formula, space group, theory, result
Fe1 Ge1 Sb2, #71, ML-r²SCAN, largest atomic moment 2.41 μB
"cubic NbRuSb (100)/tetragonal ZnGa₂Te₄ (001) heterojunction, coincidence cell 2", -, ML-r2SCAN+rVV10 with HSE06 band edges, conduction offset (film less substrate) -0.38 eV